{"compound": "a-(SiO2)0.925(La2O3)0.075", "method": "ML-r²SCAN+rVV10", "remark": "a learned potential made the glass", "elastic modulus (E) [GPa]": 64}
{"compound": "a-Hf0.62Y0.25Al0.13O0.724N0.724", "method": "ML-r²SCAN+rVV10", "remark": "a learned potential made the glass", "elastic modulus (E) [GPa]": 145}
{"compound": "a-(HfO2)0.74(SnO2)0.26", "method": "ML-r²SCAN+rVV10", "remark": "a learned potential made the glass", "elastic modulus (E) [GPa]": 143}
{"compound": "Ni67Nb28W5 metallic glass (at.%)", "method": "ML-r2SCAN", "remark": "a learned potential made the glass; the modulus is about 15% above a fully relaxed glass's", "elastic modulus (E) [GPa]": 142}
{"compound": "amorphous Si57Ti43 oxynitride with 11% N", "method": "ML-r²SCAN+rVV10", "remark": "a learned potential made the glass", "elastic modulus (E) [GPa]": 88}
{"compound": "a-(Al2O3)0.437(Ta2O5)0.244(SiO2)0.252(SrO)0.067", "method": "ML-r²SCAN+rVV10", "remark": "a learned potential made the glass", "elastic modulus (E) [GPa]": 104}
{"compound": "a-Sb17P14Te69 (at.%)", "method": "ML-r²SCAN+rVV10", "remark": "a learned potential made the glass", "elastic modulus (E) [GPa]": 20.9}
{"compound": "a-(HfO2)0.516(ZrO2)0.432(La2O3)0.053", "method": "ML-r²SCAN+rVV10", "remark": "a learned potential made the glass", "elastic modulus (E) [GPa]": 135}
{"compound": "a-(Ta2O5)0.235(TiO2)0.333(SiO2)0.235(TeO2)0.198", "method": "ML-r²SCAN+rVV10", "remark": "a learned potential made the glass", "elastic modulus (E) [GPa]": 79}
{"compound": "amorphous Al50As29B17Zr4 oxide", "method": "ML-r²SCAN+rVV10", "remark": "a learned potential made the glass", "elastic modulus (E) [GPa]": 93}
{"compound": "a-(ZrO2)0.37(HfO2)0.33(SiO2)0.3", "method": "ML-r²SCAN+rVV10", "remark": "a learned potential made the glass", "elastic modulus (E) [GPa]": 112}
{"compound": "a-Ge10Te41Se49 (at.%)", "method": "ML-r²SCAN+rVV10", "remark": "a learned potential made the glass", "elastic modulus (E) [GPa]": 16.2}
{"compound": "a-Ga21Te52S27 (at.%)", "method": "ML-r²SCAN+rVV10", "remark": "a learned potential made the glass", "elastic modulus (E) [GPa]": 24.5}
{"compound": "a-(SiO2)0.55(TiO2)0.38(SrO)0.07", "method": "ML-r²SCAN+rVV10", "remark": "a learned potential made the glass", "elastic modulus (E) [GPa]": 70}
{"compound": "a-Hf0.51Zr0.28Al0.21O1.676N0.146", "method": "ML-r²SCAN+rVV10", "remark": "a learned potential made the glass", "elastic modulus (E) [GPa]": 151}
{"compound": "a-B (2.013 g/cm3)", "method": "ML-r²SCAN+rVV10", "remark": "a learned potential made the glass", "elastic modulus (E) [GPa]": 230}